Machine-learning estimates, not calculations

| formula | method | remark | work of separation [J/m²] |
|---|---|---|---|
| orthorhombic Sb₂S₃ (100) covered by tetragonal MnIr (112) | surrogate r²SCAN+rVV10 | this method failed a lab check: work of separation | 1.98 |
| Im-3m Ta(100) on Pnma Ba3GeO(010) | surrogate r²SCAN+rVV10 | this method failed a lab check: work of separation | 1.25 |
| Fm-3m TiN(100) on F-43m TiNiSn(100) | surrogate r²SCAN+rVV10 | this method failed a lab check: work of separation | 1.97 |
| P21/c Pd7Se2(10-1) on I41/a CaMoO4(001) | surrogate r²SCAN+rVV10 | this method failed a lab check: work of separation | 0.73 |
| trigonal CaCd₂Sb₂ (0001) covered by monoclinic Ni₃Sn₄ (001) | surrogate r²SCAN+rVV10 | this method failed a lab check: work of separation | 1 |
| tetragonal InGaP₂ (112) [zincblende (110)] covered by hexagonal TaS₂ (0001) | surrogate r²SCAN+rVV10 | this method failed a lab check: work of separation | 0.44 |
| trigonal Ta₂C (101̄0) covered by TaN (101̄0) [P6̄m2] | surrogate r²SCAN+rVV10 | - | 3.93 |
| tetragonal Hf₃Te₂ (001) covered by L21 Co₂FeAl (100) | surrogate r²SCAN+rVV10 | - | 1.31 |
| P-3m1 HfTe2(0001) on F-43m CuBr(110) | surrogate r²SCAN+rVV10 | this method failed a lab check: work of separation | 0.21 |
| P4/mbm V3B2(110) on Im-3m V(110) | surrogate r²SCAN+rVV10 | - | 7.49 |
| orthorhombic Ca₂SnO₄ (101) covered by cubic RuSi (110) | surrogate r²SCAN+rVV10 | - | 1.83 |
| P-3m1 PtSe2(0001) on R-3 BaSnF6(01-12) | surrogate r²SCAN+rVV10 | this method failed a lab check: work of separation | 0.22 |